| Crystal | Space group | System | Method | Result |
|---|---|---|---|---|
| intermetallic TbCs | Pm3̄m, #221 | (110) surface | ML-RPBE | adsorption energy of atomic nitrogen at the GGA-RPBE level -1.8 eV |
| lanthanum palladium germanide (La₂PdGe₆) | Cmce, #64 | (001) surface | ML-RPBE | adsorption energy of atomic nitrogen at the GGA-RPBE level 0.3 eV |
| MgTiPt6 | Fm-3m | (100) surface | ML-DFT-r2SCAN | r2SCAN-calculated adsorption energy E_ads for OH -0.9 eV |
| intermetallic Pd₄PtIn | Cmmm, #65 | (130) surface | ML-BEEF-vdW, on RPBE's structures | S adsorption energy (BEEF-vdW) -1.5 eV |